* I4/mmm Ba2ZnN2(101) on P-3m1 MgI2(0001): ML-r2SCAN+rVV10 (remark: this method failed a lab check) interface separation energy 0.23 J/m²
* In$_{0.125}$Al$_{0.625}$Ga$_{0.25}$N/Al$_{0.125}$Ga$_{0.875}$N interface, strained to GaN (0001): ML-HSE06+SOC (remark: this method failed a lab check) conduction band offset ΔE$_{c}$ (positive if lower in In$_{0.125}$Al$_{0.625}$Ga$_{0.25}$N) -0.18 eV
* uranium technetium silicide U$_{2}$Tc$_{3}$Si$_{5}$ in No. 72: ML-r2SCAN shear modulus μ 85 GPa
* Os(0001) on BP(110) (zinc blende structure): ML-r2SCAN+rVV10 (remark: this method failed a lab check) work of interfacial separation per unit area 3.43 J/m²
* Y(0001) on top of GaPO$_{4}$(01−12): ML-r2SCAN+rVV10 with HSE06 band edges n-SBH 1.74 eV
* a-SiO$_{2}$/a-HfO$_{2}$ (oxide layer: 50% Lu + 50% Mo): ML-r2SCAN (remark: a learned potential made the glass; this method failed a lab check; the HfO2 is largely crystalline) V$_{t}$ shift -0.119 V
* AgCu2Pd2Pr in Imm2: ML-r2SCAN formation energy from the elements -0.41 eV atom⁻¹
* monolayer WSe2 on TaC(100): ML-r2SCAN+rVV10 with HSE06 band edges (remark: this method failed a lab check) n-SBH 0.33 eV
* SiP2S6 in P1: ML-r2SCAN+rVV10 (remark: without LO-TO splitting) top zone-centre optical mode 614 cm^-1
* Sc$_{6}$SbTeAs$_{2}$Pt$_{2}$ in No. 12: ML-HSE06 estimated bandgap 0.00 eV
* calcium titanium oxide Ca$_{2}$Ti$_{3}$O$_{8}$ in No. 12: ML-r2SCAN static ε$_{r}$ 47.5
* fluorite-type HgF$_{2}$(110)/hexagonal MoTe$_{2}$(0001) heterostructure: ML-r2SCAN+rVV10 with HSE06 band edges valence band offset ΔE$_{v}$ (positive if lower in MoTe$_{2}$) -1.98 eV